Machine-learning estimates for known or invented materials (not calculations):

When the titanium trialuminide/SiGe (110) interface is calculated with ML-r2SCAN with HSE06 band edges (remark: this method failed a lab check), the n-type barrier height is 0.54 eV.

We ran ML-r2SCAN with HSE06 band edges on the iron tetraboride/N-terminated diamond (100) interface (remark: this method failed a lab check) and found that its n-type barrier height is 3.14 eV.

We ran ML-r2SCAN with HSE06 band edges on the tantalum hemicarbide/SiGe (100) interface (remark: this method failed a lab check) and found that its n-type barrier height is 0.53 eV.

When the titanium monosulfide/zinc oxide (000-1) interface is calculated with ML-r2SCAN with HSE06 band edges (remark: this method failed a lab check), the n-type barrier height is 0.06 eV.

When the Zr3Ir/diamond (100) interface is calculated with ML-r2SCAN with HSE06 band edges (remark: this method failed a lab check), the n-type barrier height is 3.97 eV.

When the HfPt3/germanium (111) interface is calculated with ML-r2SCAN with HSE06 band edges (remark: this method failed a lab check), the n-type barrier height is 0.66 eV.

We ran ML-r2SCAN with HSE06 band edges on the ZrRu2/gallium nitride (000-1) interface (remark: this method failed a lab check) and found that its n-type barrier height is 0.57 eV.

When the VNi2/silicon (110) interface is calculated with ML-r2SCAN with HSE06 band edges (remark: this method failed a lab check), the n-type barrier height is 0.55 eV.

When the LaZn5/indium phosphide (100) interface is calculated with ML-r2SCAN with HSE06 band edges (remark: this method failed a lab check), the n-type barrier height is 0.08 eV.

We ran ML-r2SCAN with HSE06 band edges on the YZn/6H-SiC (000-1) interface (remark: this method failed a lab check) and found that its n-type barrier height is 1.87 eV.

We ran ML-r2SCAN with HSE06 band edges on the yttrium monosulfide/zinc oxide (0001) interface (remark: this method failed a lab check) and found that its n-type barrier height is -0.19 eV.

We ran ML-r2SCAN with HSE06 band edges on the Lu3Si5/aluminum nitride (10-10) interface (remark: this method failed a lab check) and found that its n-type barrier height is 2.35 eV.

We ran ML-r2SCAN with HSE06 band edges on the HfRh/zinc telluride (110) interface (remark: this method failed a lab check) and found that its n-type barrier height is 0.86 eV.

When the vanadium phosphide/germanium (111) interface is calculated with ML-r2SCAN with HSE06 band edges (remark: this method failed a lab check), the n-type barrier height is 0.67 eV.

We ran ML-r2SCAN with HSE06 band edges on the TiGa3/InAlAs2 (110) interface (remark: this method failed a lab check) and found that its n-type barrier height is 0.50 eV.

We ran ML-r2SCAN with HSE06 band edges on the titanium aluminide/4H-SiC (000-1) interface (remark: this method failed a lab check) and found that its n-type barrier height is 0.87 eV.